Rough figures, taken from calculations and perturbed at random

{"formula": "beta-Si₃N₄", "sg": "P6₃/m", "case": "P_Si–Oᵢ", "xc": "approximate HSE06", "(0/+) defect level below the bottom of the conduction band [eV]": 4.11}
{"formula": "ordered Hf₀.₅Zr₀.₅O₂", "sg": "Pc", "case": "F_O–V_O, ordered alloy structure", "xc": "approximate HSE06", "(3-/0) defect level below the bottom of the conduction band [eV]": 0.59}
{"formula": "θ-Al₂O₃", "case": "point defect Mg_Al", "xc": "approximate HSE06", "(0/+) defect level below the bottom of the conduction band [eV]": 6.23}